Estimates for ideal, clean interfaces

At the ML-estimated r2SCAN+rVV10 level, TaO2 (100) covered by YB6 (111) shows a work of separation W_sep of 1.91 J m-2.